Surrogate-model predictions

Q: What does ML-estimated r2SCAN+rVV10 give for a LaPd3(110)/PbF2(111) junction (remark: this method failed a lab check: work of separation)?
A: The work of separation is 1.5 J/m².

Q: What does ML-estimated r2SCAN+rVV10 give for the interface between La(001) and zircon-structured ScPO4(100) (remark: this method failed a lab check: a work of adhesion's change between two substrates)?
A: The work of separation is 1 J/m².